Estimates, from a fitted model

ML-estimated static relative permittivity:
Ir₂MgBa₂O₇ = 19
LiGdS2O8 = 7.6
K₃Lu₀.₂Er₀.₈S₃O₁₂ = 6.5
ZrPrPO₆ (space group Pnma, #62) = 15
Nd₂ZnS₄ = 16
SBr4 = 5.6
Hf₀.₂₅Zr₀.₂₄₅Ti₀.₂₅Sn₀.₂₅Pb₀.₀₀₅O₂ = 28
NaTa₀.₉₃Nb₀.₀₇O₃ = 140